ML-r2SCAN and HSE06 gives Ca2GaRuO6 in P21/c an electronic permittivity of 5.29.
ML-HSE06 hybrid DFT predicts that orthorhombic CsPrMgTe3 in Cmcm, no. 63 has an electronic permittivity of 5.45.